Estimates, from a fitted model

<!-- CsPdBr2.41Cl0.59 ML-estimated band gap E_g: 1.7 eV -->
<!-- Ba5Re3PO18 ML-estimated band gap E_g: 4.2 eV -->
<!-- Ba2ScAsO6 ML-estimated band gap E_g: 4.3 eV -->
<!-- S0.9Se0.1O3 ML-estimated band gap E_g: 6.1 eV -->
<!-- GdCo2BiO6 ML-estimated band gap E_g: 0.71 eV -->
<!-- Ba2RbAg3S5 ML-estimated band gap E_g: 1.8 eV -->
<!-- NiTeP4 ML-estimated band gap E_g: 0.46 eV -->
<!-- K3Rb2HfMn3Cl15 ML-estimated band gap E_g: 4.2 eV -->
<!-- Na2MgCr2H4O10 ML-estimated band gap E_g: 2.8 eV -->
<!-- TiBaF4 ML-estimated band gap E_g: 2.7 eV -->
<!-- RbHg4In5S12 ML-estimated band gap E_g: 1.7 eV -->
<!-- La0.95Tl2Al0.05P2S7 ML-estimated band gap E_g: 2.4 eV -->